Neural-network predictions for materials that may not exist

Compound	Space group	Functional	Permittivity at 633 nm (ε2)
tetragonal Mg₃PdPt₂	P4/mmm	ML-r²SCAN	14.5